Typical value at room temperature, ML-estimated band gap of Gd(ClO3)3: 6.56 eV
Typical value at room temperature, ML-estimated band gap of S0.2Te0.8: 0.00 eV
Typical value at room temperature, ML-estimated band gap of Sr3GeBi0.03Sb1.97Se8: 0.51 eV
Typical value at room temperature, ML-estimated band gap of Na2Mg(SO3)2: 6.29 eV
Typical value at room temperature, ML-estimated band gap of In0.8Ga0.18As0.82P0.2: 0.88 eV
Typical value at room temperature, ML-estimated band gap of PrH2BrO5: 4.59 eV
Typical value at room temperature, ML-estimated band gap of Gd2SnBr2: 0.70 eV
Typical value at room temperature, ML-estimated band gap of LaTeI: 2.39 eV
Typical value at room temperature, ML-estimated band gap of ZnS0.9Se0.1: 3.29 eV
Typical value at room temperature, ML-estimated band gap of Li8Ti0.96Ge0.04O6 (R-3): 4.25 eV
Typical value at room temperature, ML-estimated band gap of CaCu2SnS4: 0.82 eV
Typical value at room temperature, ML-estimated band gap of O14P2S3: 8.06 eV
Typical value at room temperature, ML-estimated band gap of TlSmO2: 3.00 eV
Typical value at room temperature, ML-estimated band gap of Ba0.92Sn0.08TiS3 (P63/mmc): 0.31 eV
Typical value at room temperature, ML-estimated band gap of La2ZrTe5: 0.62 eV
Typical value at room temperature, ML-estimated band gap of Sr2Tb2BeMoO9: 2.47 eV